Estimated by a model fitted to DFT

With ML-HSE06, we obtain for germanium diffusing interstitially in zincblende BN (2+ charge state) a migration barrier of 2.77 eV. Calculations on antimony diffusing interstitially in tetragonal ZrO₂ (5+ charge state) with ML-estimated r²SCAN yield a migration barrier of 2.85 eV. Calculations on diffusion of the F(Ni)-V(Ni) complex in fluorite-type NiSi₂ with surrogate r²SCAN yield a migration barrier of 2.62 eV. Calculations on sulfur diffusing interstitially in zincblende GaAs (2+ charge state) with surrogate HSE06 yield a migration barrier of 1.19 eV. With ML-estimated r²SCAN, we obtain for I migration by the interstitial mechanism in HfO2 in Pca21 (polar orthorhombic, charge -1) a migration barrier of 1.16 eV. Calculations on Ti migration by the interstitial mechanism in ZnO in P63mc (wurtzite, charge +4) with ML-estimated HSE06 yield a migration barrier of 1.5 eV. With ML-r²SCAN, we obtain for diffusion of the N(As)-V(As) complex in zincblende AlAs (1- charge state) a migration barrier of 2.76 eV. Calculations on diffusion of the Ba(Ru)-V(Ru) complex in hcp Ru with surrogate r²SCAN yield a migration barrier of 2.7 eV. With ML-predicted HSE06, we obtain for niobium diffusing interstitially in wurtzite BeO (3+ charge state) a migration barrier of 2 eV. With surrogate r²SCAN, we obtain for Ru migration by the interstitial mechanism in MoS2 in P63/mmc (bulk 2H, charge +2) a migration barrier of 1.36 eV. With ML-predicted r²SCAN, we obtain for manganese diffusing interstitially in α-quartz GeO₂ (1+ charge state) a migration barrier of 0.38 eV. Calculations on Ti migration by the interstitial mechanism in Si3N4 in P63/m (β-phase, charge 0) with ML-predicted r²SCAN yield a migration barrier of 0.58 eV. With ML-predicted r²SCAN, we obtain for Be migration by the vacancy mechanism in ZnTe in F-43m (zinc-blende, on Zn's site, paired with a vacancy of Zn, charge -2) a migration barrier of 1.48 eV.